Estimates for ideal, clean interfaces

the La(001)–Ga-ended Ti2GaC(0001) (211 MAX structure) interface was studied in ML-estimated r²SCAN+rVV10 (remark: this method has passed no lab check, and failed one on pairs that react), where its ideal work of separation (W_sep) equals 2.4 J m-2. a HfRu(110)/RbTmS2(10-14) junction was studied in ML-estimated r²SCAN+rVV10 (remark: this method failed a lab check: work of separation), where its separation work equals 1.5 J m-2.